A fitted model's guesses for materials that may not exist:

ML-r2SCAN, against HSE06's band edges predicts that interstitial F in LuSc3O6 (Ibca) has a defect's deepest level, from the nearer band edge of 1.32 eV.

ML-r2SCAN, against HSE06's band edges gives Se in an interstitial position in AlIn3P4 (P-43m) a defect's deepest level, from the nearer band edge of 0.59 eV.

ML-r2SCAN, against HSE06's band edges predicts that Ca on Pr's site in Pr3VO7 (P63) (remark: 4f levels left out) has a defect's deepest level, from the nearer band edge of 1.09 eV.

ML-r2SCAN, against HSE06's band edges gives Pd in an interstitial position in In2O3 (Ia-3) a defect's deepest level, from the nearer band edge of 1.08 eV.

ML-r2SCAN+rVV10, against HSE06's band edges predicts that Cu in an interstitial position in Be8Zn2PoTe9 (P1) has a defect's deepest level, from the nearer band edge of 0.57 eV.

ML-r2SCAN, against HSE06's band edges predicts that Zn-site Ag in ZnP2 (P21/c) has a defect's deepest level, from the nearer band edge of 0.339 eV.

ML-r2SCAN, against HSE06's band edges gives H in an interstitial position in SnO2 (P42/mnm) a defect's deepest level, from the nearer band edge of 0.189 eV.

ML-r2SCAN+rVV10, against HSE06's band edges gives Li in an interstitial position in Ga24SbAs23 (P31m) a defect's deepest level, from the nearer band edge of 0.096 eV.

ML-r2SCAN, against HSE06's band edges gives Hf-site In in TaHfN3 (Pnma) a defect's deepest level, from the nearer band edge of 0.127 eV.

ML-r2SCAN, against HSE06's band edges gives La-site Sr in La2S3 (Ia-3) a defect's deepest level, from the nearer band edge of 0.58 eV.

ML-r2SCAN, against HSE06's band edges predicts that a F vacancy defect in IrCsF6 (R-3) has a defect's deepest level, from the nearer band edge of 0.77 eV.

ML-r2SCAN, against HSE06's band edges predicts that Sc-site vanadium in RhSc3O6 (R-3) has a defect's deepest level, from the nearer band edge of 1.65 eV.

ML-r2SCAN, against HSE06's band edges predicts that interstitial Co in K3Be2PaO6 (P-3m1) has a defect's deepest level, from the nearer band edge of 1.94 eV.

ML-r2SCAN, against HSE06's band edges gives Cu in an interstitial position in SiO2 (P3221) a defect's deepest level, from the nearer band edge of 1.84 eV.

ML-r2SCAN+rVV10, against HSE06's band edges predicts that Ag-site Pd in Ag3YP2S8 (C2/c) has a defect's deepest level, from the nearer band edge of 1.27 eV.

ML-r2SCAN, against HSE06's band edges gives Sn on N's site in Hf3O3N2 (Cmcm) a defect's deepest level, from the nearer band edge of 2.10 eV.

ML-r2SCAN, against HSE06's band edges gives Zn-site Li in BeZn3Se4 (P-43m) a defect's deepest level, from the nearer band edge of 0.364 eV.

ML-r2SCAN+rVV10, against HSE06's band edges predicts that Si-site Ga in SiSeS (P21/c) has a defect's deepest level, from the nearer band edge of 0.94 eV.

ML-r2SCAN, against HSE06's band edges gives Ni in an interstitial position in Be2Si2AsP3 (C2) a defect's deepest level, from the nearer band edge of 0.57 eV.

ML-r2SCAN, against HSE06's band edges gives O in an interstitial position in TiZr2N4 (Pn-3m) a defect's deepest level, from the nearer band edge of 0.313 eV.

ML-r2SCAN, against HSE06's band edges predicts that Y-site Mg in AuYO2 (R-3m) has a defect's deepest level, from the nearer band edge of 0.465 eV.

ML-r2SCAN+rVV10, against HSE06's band edges gives H in an interstitial position in Au3K2CsSb2 (R-3m) a defect's deepest level, from the nearer band edge of 0.459 eV.

ML-r2SCAN, against HSE06's band edges gives H in an interstitial position in SnBa3O4 (Pmn21) a defect's deepest level, from the nearer band edge of 1.20 eV.

ML-r2SCAN+rVV10, against HSE06's band edges predicts that Se-site As in ZnErRbSe3 (Cmcm) (remark: 4f levels left out) has a defect's deepest level, from the nearer band edge of 0.88 eV.

ML-r2SCAN+rVV10, against HSE06's band edges gives Te-site Cd in InLiTe2 (I-42d) a defect's deepest level, from the nearer band edge of 1.01 eV.

ML-r2SCAN, against HSE06's band edges gives Se-site As in Ir3Ga2Se4 (P21/c) a defect's deepest level, from the nearer band edge of 0.197 eV.

ML-r2SCAN+rVV10, against HSE06's band edges predicts that Ni in an interstitial position in Sb4Se3S3 (Pmc21) has a defect's deepest level, from the nearer band edge of 0.63 eV.

ML-r2SCAN, against HSE06's band edges predicts that As in an interstitial position in MgSiO3 (R-3) has a defect's deepest level, from the nearer band edge of 3.71 eV.

ML-r2SCAN+rVV10, against HSE06's band edges gives B in an interstitial position in Sc2SrTe4 (Fd-3m) a defect's deepest level, from the nearer band edge of 0.59 eV.

ML-r2SCAN+rVV10, against HSE06's band edges gives P-site Ge in Sr3P2 (C2/m) a defect's deepest level, from the nearer band edge of 0.85 eV.

ML-r2SCAN, against HSE06's band edges gives Ca on Y's site in Y2(CN2)3 (R-3c) a defect's deepest level, from the nearer band edge of 0.94 eV.

ML-r2SCAN, against HSE06's band edges predicts that Si-site Th in CdAg2SiTeS3 (Cm) has a defect's deepest level, from the nearer band edge of 0.320 eV.